A fitted model's guesses for known or invented materials (not simulated directly):

We ran ML-r²SCAN on Zn10GaCu23Ge2 (C2/m) and found that its reflectivity at 550 nm is 67.8 %.
When AlIrCa<sub>2</sub> (No. 51) is calculated with ML-r²SCAN, the reflectivity at 550 nm is 48.7 %.
When Ru<sub>4</sub>Sn (No. 139) is calculated with ML-r²SCAN, the reflectivity at 550 nm is 66.9 %.
We ran ML-r²SCAN on Hf3ZrSn4 (Pm) and found that its reflectivity at 550 nm is 47.5 %.
We ran ML-r²SCAN on GaMoW<sub>2</sub> (No. 129) and found that its reflectivity at 550 nm is 55.9 %.
When Ag<sub>6</sub>Cu<sub>2</sub>FeZr<sub>3</sub>Mg<sub>4</sub> (No. 156) is calculated with ML-r²SCAN, the reflectivity at 550 nm is 54.7 %.
When VCuHf<sub>4</sub> (No. 123) is calculated with ML-r²SCAN, the reflectivity at 550 nm is 51.8 %.
We ran ML-r²SCAN on Ni<sub>10</sub>InMg<sub>3</sub>B<sub>8</sub>C<sub>2</sub> (No. 127) and found that its reflectivity at 550 nm is 51.9 %.